compound & space group & method & formation enthalpy [eV atom⁻¹] \\
\hline
Cr$_{2}$LaP$_{2}$ & #6 & ML-r2SCAN & -0.94 \\
CeTi11O24 & P1 & ML-r2SCAN & -3.34 \\